Neural-network predictions for possibly hypothetical materials (not simulated directly):

Calculations on ScPaC2 in #166 with ML-r2SCAN meta-GGA yield a states at Fermi level of 0.237 per eV per atom.

With ML-HSE06 hybrid DFT, we obtain for NiHfBr6 in #146 an estimated least direct gap of 3.71 eV.

With ML-r2SCAN meta-GGA, we obtain for Ta2GaTe in #194 a Poisson ratio of 0.292.

With ML-r2SCAN meta-GGA, we obtain for Pt2ZnB in #194 a wavelength (dip in reflectance) of 590 nm.

Calculations on Cs3K2Na4Ag3Cl12 in #12 with ML-r²SCAN+rVV10 shifted to the HSE06 gap yield a birefringence at long wavelengths of 0.0126.

Calculations on La2Ni2Ga3 in #63 with ML-r2SCAN meta-GGA yield a density of 7.29 g/cm³.

Calculations on CaSiO3 in #15 with ML-r2SCAN meta-GGA yield a widest phonon gap of 155 cm-1.

Calculations on NiAu2 in #8 with ML-r2SCAN meta-GGA yield a spin polarisation of current of 49 %.

With ML-r²SCAN+U, we obtain for In3RbPu2F9 in C2/m a resistivity times mean free path of 133 ×10⁻¹⁶ Ω m².

With ML-r²SCAN+rVV10, we obtain for I41/amd GdVO4(100) on Fm-3m CoO(100) an interface dipole of 0.72 eV.

Calculations on zircon-type HoAsO4 with ML-r²SCAN shifted to the HSE06 gap yield a refractive index at 589 nm (across c) of 1.79.

Calculations on Tl3PO3 in #31 with ML-r2SCAN meta-GGA yield an ionic permittivity of 11.2.